1. hexagonal Be₃ZnRbF₉ [P-6c2], at T = 300 K: ML-DFT (r2SCAN) median relaxation time of heat-carrying phonons 2.39 ps